Estimates for ideal, clean interfaces

{"formula": "B-terminated MgB2(10−14) with an Al(001) overlayer", "xc": "ML-predicted r2SCAN+rVV10", "remark": "this method has passed no lab check, and failed one on pairs that react", "ideal work of separation [J/m²]": 1.8}